Machine-learning estimates for real and hypothetical materials:

Compound & Symmetry & System & Method & Remark & Result \\
\hline
Ir3Ti & R-3m, #166 & (01-12) surface plane & ML-DFT-r2SCAN & - & E_ads of NH3 (r2SCAN) -1.29 eV \\
CaLa2Al4SnB68 & P1, #1 & - & ML-DFT-r2SCAN & - & static relative permittivity 16.4 \\
LiSr2Fe2N3 & C2/c & (010) surface, from the bulk band edges & ML-DFT-r2SCAN & - & ionization potential (IP) 1.91 eV \\
SrV3Ni4Au3O20 & P-1 & at 300 K & ML-r2SCAN+U & - & lattice contribution to thermal conductivity in the isotopically pure limit 2.64 W m-1 K-1 \\
CrNiP & P-62m, #189 & V_Cr (q = 0), Cr-rich & ML-DFT-r2SCAN & - & defect formation energy 0.62 eV \\
Cu3TaTe4 & P-43m & Mg on Cu's site & ML-DFT-HSE06 & further charges may be stable & (0/−) thermodynamic transition level above the valence band edge 1.57 eV \\
Yb4OCl6 & P63mc, #186 & Nb_Yb & ML-r2SCAN with HSE06 band edges & further charges may be stable & (0/−) thermodynamic transition level above the valence band edge 2.59 eV \\
Ti9NbAl2 & I-43m, #217 & - & ML-DFT-r2SCAN & - & formation energy from the elements -0.12 eV/atom \\